Estimated by a model fitted to DFT

## PrB6 (111)/Ba3Nb2O8 (0001) junction
ML-r2SCAN+rVV10 results
remark: this method failed a lab check: work of separation
separation work: 0.77 J/m²

## Na (100)/RuSi (100) junction
ML-r2SCAN+rVV10 results
remark: this method failed a lab check: work of separation
separation work: 1.46 J/m²